These calculated values have been blurred a little, so none is exact.

The approximate HSE06 + spin-orbit coupling value of the E_seg relative to the bulk for P_Ge at the a-Ti0.50(Si,Ge)0.50/Si0.5Ge0.5 contact (plane 3, site 4, 3 Ge + 1 Si neighbours, sample 4) is -0.08 eV.
For the activation energy of diffusion for Cu-vacancy-assisted migration of Cu-site Au in Cu (copper), the approximate r²SCAN value is about 1.8 eV.
Note on Ge replacing Ga complexed with Si replacing Ga in monoclinic gallium oxide (remark: at or just beyond a band edge in HSE06): transition level (2+/0) above Ev with approximate HSE is 4.2 eV.
Next is Al on Si's site next to Se on Si's site in diamond cubic Si (Fd-3m), where approximate HSE puts the binding energy of the complex (neutral defects, energy released on pairing) at about 1.96 eV.
We consider C on O's site next to Mg on Hf's site in HfZrO4 (Pc, an ordered alloy) (remark: the host may rearrange around C_O(+4)), for which the approximate HSE binding energy of the complex ((C_O-Mg_Hf)•• from C_O•••• + Mg_Hf′′, energy released on pairing) is about 2.4 eV.
The activation energy of diffusion for Ti migration by the vacancy mechanism in Ta (Im-3m, bcc, on Ta's site, paired with a vacancy of Ta), according to approximate r²SCAN, is 4.19 eV.
The approximate r2SCAN+rVV10 with HSE06 band edges result for the valence-band edge of HfS2 above that of MoTeS of MoTeS on HfS2 (remark: this method failed a lab check: barrier for holes) is -0.91 eV.
For monolayer Bi2Se3 in contact with HfTe2, approximate r2SCAN+rVV10 gives the unrelaxed interfacial cleavage energy as about 0.36 J/m².
The approximate HSE prediction for the binding energy of the complex (neutral defects, energy released on pairing) of C replacing O complexed with the H interstitial in ferroelectric orthorhombic hafnium oxide is 3.6 eV.
What does approximate r2SCAN+rVV10 with HSE06 band edges give for the valence-band edge of ZrSSe above that of SnS2 of 1L-SnS2/1L-ZrSSe (remark: this method failed a lab check: barrier for holes)? 1.64 eV.
Approximate HSE predicts the migration barrier for 3D percolation for N migration by the interstitial mechanism in ZnSe (F-43m, zinc-blende, charge 0, unpaired electrons: 1) to be 0.85 eV.
The approximate HSE number for the binding energy of the complex ((B_C-O_C)′ from B_C′ + O_C×, energy released on pairing) of B replacing C complexed with O replacing C in 4H-silicon carbide (P63mc, no. 186) is about 0.65 eV.
We consider Hf on Al's site next to Sc on Al's site in wurtzite AlN (P63mc), for which the approximate HSE binding energy of the complex (neutral defects, energy released on pairing) is about 0.91 eV.
The approximate HSE interfacial segregation energy relative to bulk Si0.5Ge0.5 for the Si0.5Ge0.5/Si(110) heterostructure with an interfacial Ge or Si atom replaced by Sn (at a coverage of 1.19 × 10¹⁴ atoms cm⁻²) (remark: the alloy is an ordered stand-in) is about 0.03 eV.
